a-MgO0.73N0.18/InP stack by ML-r2SCAN with hybrid band edges (remark: a learned potential made the glass; this method failed a lab check) => electron barrier 1.32 eV
BaHfWO6 (Pc) by ML-r2SCAN => shear modulus 53 GPa
Si1−xSnx (x = 0.8125)/Ge1−xSix (x = 0.0625) heterojunction on GaAs(110) by ML-HSE06 + SOC (remark: this method failed a lab check) => hole barrier from the first layer into the second 0.46 eV
Ir(111) on NaTaO3(010) (orthorhombic perovskite structure) by ML-r2SCAN+rVV10 with HSE06 band edges => electron barrier 0.99 eV
monolayer PtTe2 on ZrN(100) by ML-r2SCAN+rVV10 => unrelaxed work of separation 1.38 J/m²
Mg2Ta2O7 (Fd-3m), diffusion of interstitial Mg, ion charge: 2, path: the easiest by ML-HSE06 on a learned potential's paths => migration barrier 1.18 eV
Sc2Zr3S9 (R-3m) by ML-r2SCAN+rVV10 => hole mass 0.84 m_e
AgNbO3/BaxCa1−xSnO3 (x = 0.5) heterojunction on PrScO3(001) by an ML model of a dielectric-dependent hybrid + SOC (remark: this method failed a lab check) => hole barrier from the first layer into the second 1.40 eV